Rough figures, taken from calculations and perturbed at random

## α-quartz SiO2, C on O's site next to S on O's site
approximate HSE06 results
remark: C_O–S_O(-2) has rearranged away from the named sites
binding energy (positive if they attract) (C_O(-2) + S_O(0) → C_O–S_O(-2)): 1.5 eV

## germanium, one Bi atom in place of a host Ge atom with S on the Ge sublattice as its nearest neighbour
approximate HSE06 results
Fermi-level-dependent binding energy at the valence band's top: 0.41 eV

## 4H-SiC, boron substituting for carbon
approximate HSE06 results
ε(0/-1) measured down from the conduction band edge: 2.94 eV

## wurtzite GaN, P on N's site next to Sc on Ga's site
approximate HSE06 results
remark: P_N–Sc_Ga(+6) can rearrange into a lower defect; P_N–Sc_Ga(+6) may not be converged
transition level above valence band (+6/+1): 0.43 eV

## monoclinic ZrO2, substitutional scandium on the zirconium sublattice beside hafnium at a zirconium site
approximate HSE06 results
stabilization energy of the pair in Hf_Zr(0) + Sc_Zr(0) → Hf_Zr–Sc_Zr(0): -0.33 eV

## diamond cubic Si [Fd-3m], zinc replacing a silicon atom beside sulfur substituting for silicon
approximate HSE06 results
remark: at or just beyond a band edge in HSE06
(0/-1) level measured from the valence band maximum: 1.29 eV

## cubic Y2O3 [Ia-3], O_i interstitial
approximate HSE06 results
+1/0 ionization level above the VBM: 0.77 eV

## β-Ga2O3, Fe occupying one Ga site adjacent to N on the O sublattice
approximate HSE06 results
ε(0/-1) measured down from the conduction band edge: 2.29 eV

## β-Si3N4, substitutional Si on the N site adjacent to substitutional Ti on the Si site
approximate HSE06 results
remark: some electrons of Si_N–Ti_Si(-4) may be the host's own; Si_N–Ti_Si(-4) may not be converged
binding energy (attraction positive) for Si_N(-1) + Ti_Si(-2) + e⁻ → Si_N–Ti_Si(-4): -0.08 eV

## monoclinic HfO2, Sn on Hf's site next to interstitial Cu
approximate HSE06 results
+3/+2 charge-state transition energy above the VBM: 0.51 eV

## zinc-blende GaAs [F-43m], sulfur substituting for arsenic paired with a zinc atom occupying a gallium site
approximate HSE06 results
binding energy at E_F = the conduction band's bottom: 0.77 eV

## alpha-Al2O3 [R-3c], nearest-neighbour pair of the H interstitial and the Hf_Al substitutional defect
approximate HSE06 results
position of the -1/-2 level above the VBM: 7.84 eV

## h-BN [P63/mmc], 1NN complex of C on the B sublattice with the C_B substitutional defect
approximate HSE06 results
energy released by the reaction C_B(0) + C_B(+1) → C_B–C_B(+1): 0.15 eV

## A-La2O3, complex of Hf substituting for La and a single Zr atom replacing La at nearest-neighbour separation
approximate HSE06 results
remark: a level of Hf_La(0) may be missing; a level of Zr_La(0) may be missing
binding energy of the neutral pair: 0.79 eV

## orthorhombic NiSi, B(i)
approximate r2SCAN results
diffusion barrier (along [1 0 0]): 0.87 eV

## InGaZnO4 [P2/m], interstitial O adjacent to the O_i defect, an ordered alloy
approximate HSE06 results
fixed-charge binding energy (q = +2): -0.49 eV